Properties predicted by machine learning for materials that may not exist (not simulated directly)

ML-r2SCAN+rVV10 shifted to the HSE06 gap run on K2NpCl6 (R-3) finished: ideal PCE at 0.5 μm absorber thickness (direct transitions only) = 0 %